triclinic C4H4N6O7 [#2]; ML-r2SCAN; static dielectric constant: 4.65
trigonal ZrOS (zirconium oxysulfide) [#164], (0001) slab; ML-r2SCAN; surface energy γ: 0.08 J/m^2
triple perovskite barium nickel niobate; ML-r2SCAN+U; m_h*: 2.44 m₀
β-AlIn0.25Ga0.75O3/β-Al0.5In0.25Ga1.25O3 on β-Al0.25Ga1.75O3(010); an ML model of a dielectric-dependent hybrid + SOC (remark: this method failed a lab check); conduction-band edge of β-Al0.5In0.25Ga1.25O3 above that of β-AlIn0.25Ga0.75O3: -0.40 eV